Output of a DFT surrogate for possibly hypothetical materials (not simulated directly).

ML-r²SCAN predicts that a LaTaCo12B3Sb(2-1-11) slab (P3212) has a work function φ of 4.1 eV. ML-r2SCAN+rVV10 gives TbSm2Sc3Be6S15 (Pm) a ΔHf of -1.8 eV per atom. ML-HSE06 with spin–orbit coupling gives Ge/Si0.65625Sb0.34375 on Si0.25Ge0.75(001) (remark: this method failed a lab check) a valence band discontinuity ΔEv (positive if higher in Ge) of 0.2 eV. ML-r2SCAN+rVV10 with HSE06 band edges gives Cr(110) on LiGaO2(010) (β-NaFeO2 structure) a φBn of 1.0 eV. ML-HSE gives amorphous germanium-antimony-selenium-sulfur (21 at.% Ge, 8 at.% Sb, 56 at.% Se and 15 at.% S) (remark: a learned potential made the glass) a predicted Eg excluding tail states of 2.5 eV. ML-r2SCAN+rVV10 gives amorphous Zr-Zn-Ge-O (cation ratio Zr:Zn:Ge = 41:32:27) (remark: a learned potential made the glass) a Young's modulus of elasticity of 105 GPa. ML-r2SCAN+rVV10 gives c-BN (110) with a cubic NiAl (110) overlayer (remark: this method failed a lab check) a work of interfacial separation of 1.2 J m-2. ML-r²SCAN predicts that Tb3Au3Ga8 (Immm) has a modulus of rigidity (G) of 45 GPa. ML-r2SCAN+rVV10 with HSE06 band edges gives a Mn dopant on a Li site (Mn(Li)) in LiYTe2 (P-3m1) (at the allowed chemical potentials that minimize its formation energy) (remark: further charges may be stable) a midgap formation energy of -0.2 eV. ML-r2SCAN+rVV10 predicts that amorphous Si-Zr-Al-O (cation ratio Si:Zr:Al = 70:18:12) (remark: a learned potential made the glass) has a formation energy of -3.1 eV per atom. ML-r2SCAN+rVV10 predicts that P6/mmm ThNi2(10-11) on R3m NiS(11-20) (remark: this method failed a lab check) has a work of interfacial separation of 3.1 J m-2. ML-r²SCAN gives a film of La3Se4 on InAlAs2 (001) a γ_int of 0.5 J m-2. ML-r2SCAN+rVV10 gives Ba3PtSe2 (Immm) a direction-averaged coefficient of linear thermal expansion (CLTE) at room temperature of 14 ppm/°C. ML-r2SCAN+rVV10 with HSE06 band edges predicts that the Pd (111)/diamond-type C (111) interface has a φBn of 3.9 eV. ML-r2SCAN+rVV10 with HSE06 band edges predicts that monolayer PtTe2 on RuAl(110) (remark: this method failed a lab check) has a φBn of 1.0 eV. an ML model of a dielectric-dependent hybrid with spin–orbit coupling predicts that the SrSnO3/LaScO3 interface, pseudomorphic on BaSn0.5Ti0.5O3(001) (remark: this method failed a lab check) has a valence band discontinuity ΔEv (positive if higher in SrSnO3) of -0.7 eV. ML-r²SCAN predicts that Ir3Ba/amorphous HfSiO4 (remark: a learned potential made the glass) has an ideal work of separation with unrelaxed surfaces of 1.4 J m-2. ML-r2SCAN+rVV10 predicts that a neutral In vacancy in SbInAl2 (R-3m) (In-rich) has a defect formation enthalpy ΔHf of 0.8 eV. ML-GGA-PBEsol predicts that Hf2VAuN (P4/mmm) has a modulus of rigidity (G) of 102 GPa. ML-HSE06 with spin–orbit coupling predicts that Mg0.5625Hg0.4375Se/In0.125Ga0.875As0.6875P0.3125 on InP(001) (remark: this method failed a lab check) has a valence band discontinuity ΔEv (positive if higher in Mg0.5625Hg0.4375Se) of -0.9 eV. ML-r²SCAN predicts that ZnHf(SO4)3 (P21/c) has a static dielectric constant of 8. ML-r²SCAN predicts that ZrCr2 on H-terminated diamond(110) has a γ_int of 1.4 J m-2. ML-r2SCAN+rVV10 with HSE06 band edges gives the cubic La (100)/tetragonal BaWO4 (001) interface (remark: this method failed a lab check) a φBn of 0.8 eV. an ML model of a dielectric-dependent hybrid with spin–orbit coupling predicts that β-In0.5Ga1.5O3/β-Al1.25In0.5Ga0.25O3 on β-Al1.5In0.5O3(010) (remark: this method failed a lab check) has a conduction band discontinuity ΔEc (positive if higher in β-Al1.25In0.5Ga0.25O3) of 0.9 eV.